Learned estimates of DFT results for possibly hypothetical materials (not first-principles results)

Calculations on the (111) surface plane of AuGe2LaRu (space group #129) with ML-DFT-r2SCAN yield an adsorption energy of F by r2SCAN of -1.6 eV.
With ML-DFT-r2SCAN, we obtain for the (110) surface plane of BaPtZn (space group #198) a work function of 2.2 eV.
With ML-r2SCAN+U, we obtain for Ga2Mn2O7Ra (space group #139) a formation energy of -2.2 eV per atom.
With ML-DFT-r2SCAN, we obtain for CsInO12Rb3Ru2SbZr (space group #1) a predicted band gap of 0.8 eV.
Calculations on the (110) surface plane of BeGeRb2Se4 (space group #121) with ML-DFT-r2SCAN yield an adsorption energy of H by r2SCAN of 1.0 eV.
With ML-DFT-HSE06, we obtain for Ba3O9Y4 (space group #155) an electronic permittivity of 3.7.
With ML-r2SCAN+rVV10 with HSE06 band edges, we obtain for KYS2(10-14) [R-3m] covered by BeTe(100) [F-43m] a valence offset (film less substrate) of 2.0 eV.
With ML-DFT-r2SCAN, we obtain for Bi2MoWO8F2 (space group C2/m) (temperature: 300) a mean lattice thermal conductivity with one isotope of each element at 300 K by the Boltzmann equation in r2SCAN of 1.2 W/(m K).